# Neural-network predictions for known or invented materials

## Ca2Pd3Ga4Ge [P-4m2]
ML-DFT (r2SCAN) results
Im(ε) at 633 nm: 16.0

## YMg11Fe [C2/m, no. 12]
ML-DFT (r2SCAN) results
Im(ε) at 633 nm: 23.0

## Ti4Zn4Pd [Pm-3m, no. 221]
ML-DFT (r2SCAN) results
Im(ε) at 633 nm: 19.2

## Sc14In3Cu2Ir12 [R-3m, no. 166]
ML-DFT (r2SCAN) results
Im(ε) at 633 nm: 14.4

## Y2Mg3Cu4 [C2/m, no. 12]
ML-DFT (r2SCAN) results
Im(ε) at 633 nm: 13.2

## NbSc15Cu4 [P4/mmm, no. 123]
ML-DFT (r2SCAN) results
Im(ε) at 633 nm: 15.2

## Ti4AuIn [Cmmm, no. 65]
ML-DFT (r2SCAN) results
Im(ε) at 633 nm: 25.4

## Li42Y7BiSb10 [P-42m, no. 111]
ML-DFT (r2SCAN) results
Im(ε) at 633 nm: 6.5

## CaCu2 [P6/mmm, no. 191]
ML-DFT (r2SCAN) results
Im(ε) at 633 nm: 11.7

## Y3IrGa3Si2 [P1, no. 1]
ML-DFT (r2SCAN) results
Im(ε) at 633 nm: 22.1

## MgHfNi2 [P4/mmm, no. 123]
ML-DFT (r2SCAN) results
Im(ε) at 633 nm: 10.6

## CaSi3Sn3Ge15Ir9 [R3, no. 146]
ML-DFT (r2SCAN) results
Im(ε) at 633 nm: 14.1

## LaTh3BO3 [Pmmm, no. 47]
ML-DFT (r2SCAN) results
Im(ε) at 633 nm: 12.0

## CuGa2Sn2 [P4/mbm, no. 127]
ML-DFT (r2SCAN) results
Im(ε) at 633 nm: 26.0

## Y5GeSe5 [C2/m]
ML-r2SCAN+rVV10 results
Im(ε) at 633 nm: 4.1

## CaVFe2O8 [I-4m2, no. 119]
ML-r2SCAN+U results
Im(ε) at 633 nm: 3.8